These calculated values have been blurred a little, so none is exact.

The approximate r2SCAN functional places the upper-bound estimate of the three-dimensional migration energy barrier for Br migration by the interstitial mechanism in Al2O3 (C2/m, θ-phase, charge +1) at about 3.45 eV.
Turning to interfacial B occupying Al or Ga lattice sites in the AlAs/GaAs(001) heterostructure (at a coverage of 1.56 × 10¹⁴ atoms cm⁻²), the approximate HSE06 bulk-to-interface segregation energy ΔE_seg (GaAs bulk reference) amounts to about 0.01 eV.
Note that the approximate r2SCAN upper bound to the energy barrier for 2D migration in the (0 0 1) plane for K_i migration in ordered zinc-blende In0.5Ga0.5As (charge state +1) is 1.5 eV.
Density functional theory with approximate r2SCAN puts the solute energy relative to the main interface site (substituted for In, second atomic layer on the In0.5Ga0.5As side) for Sn in place of Ga or In at the interface of In0.5Ga0.5As on InP(001) (1.43×10¹⁴ per cm²) at about 0.04 eV.
